Machine-learning estimates, not calculations

ML-predicted HSE06 predicts that a complex of B in place of one Ge atom and Ta on the Ge site in rutile GeO2 (remark: shallow levels aren't counted) has a thermodynamic charge transition level (+1/0) from the valence band of 0.26 eV. surrogate HSE06 gives the nearest-neighbour configuration of one Si atom in place of a host Cu atom and Mo occupying one Cu site in cuprite Cu2O (remark: shallow levels aren't counted) a transition level above valence band (+2/+1) of 0.86 eV.